Formula & Space group & Method & Remark & Result \\
\hline
orthorhombic Sr-Ca-Pd-Pt compound SrCaPdPt & #38 & ML-DFT (r2SCAN) & - & rigidity modulus 24.4 GPa \\
amorphous Si0.9Ga0.1O1.67N0.19 on SiGe3 & - & ML-r²SCAN with hybrid band edges & a learned potential made the glass; this method failed a lab check & CBM of Si$_{0.9}$Ga$_{0.1}$O$_{1.67}$N$_{0.19}$ relative to SiGe$_{3}$ 3.41 eV \\
Mg3La(CN2)2F5 & Cm & ML-DFT (r2SCAN) & - & electronic dielectric permittivity ε$_{el}$ (r2SCAN meta-GGA) 2.86 \\
amorphous Al$_{0.73}$Mg$_{0.17}$Sr$_{0.1}$O$_{1.36}$ & - & ML-r²SCAN+rVV10 & a learned potential made the glass & formation energy E$_{f}$ -3.20 eV atom⁻¹ \\